Estimates, from a fitted model

For each compound: ML-estimated bulk modulus K [GPa]; ML-estimated melting temperature [K]; ML-estimated Vickers hardness H_V [HV]; ML-estimated enthalpy of formation [eV per atom]; ML-estimated Debye temperature θ_D [kelvin]
Al0.8Ni0.632Co5.688W0.88 = 214 1532 537 -0.13 464
cubic PdRh₀.₂₅Ir₀.₇₅ (space group #225) = 252 1910 129 0.06 354
Ni₀.₉Co₀.₁Te₂ = 54 1087 240 -0.22 220
Na4VSbS6 = 25.3 890 149 -1.0 237
Ag₂Ru = 146 1384 159 0.32 283
InSb₀.₈₈As₀.₁₂ = 48.9 828 274 -0.16 209
Sr6MoO8 = 99 2016 679 -2.9 411
NH₄As₄O₆Cl = 25.0 558 166 -1.0 270
ReCuCl3O9 = 15.6 416 195 -0.38 187
InAl₃As₄ = 71 1545 531 -0.51 341
calcium nitride bromide (Ca₂NBr) = 63 1735 382 -1.7 370
Ta₀.₁₉₇₈Ti₄.₇₄₆₂Si₂.₈₂₄Al₀.₂₃₂ = 140 2199 1341 -0.75 549
CrH₂SO₅ = 46.4 946 518 -1.6 474
MnAl₂ = 97 1425 573 -0.22 527
MoC₂ = 351 2659 2924 -0.06 894
cubic CuN (space group #225) = 98 904 336 0.53 312
NH₄As₄S₆I = 15.8 526 103 -0.15 190
P₈N = 33.7 881 539 -0.03 350
Co2Ru2O7 = 191 1412 975 -1.2 476
LaNi₄Ge₁₂ = 110 1187 700 -0.30 329
CoCl₂O₆ = 23.1 488 212 -0.32 274
copper(I) fluoride (CuF) = 62 867 131 -1.2 233
Si₁₆O₇ = 76 1315 1023 -1.0 534
Ga₄Sb₂O₉ = 83 1330 631 -1.9 390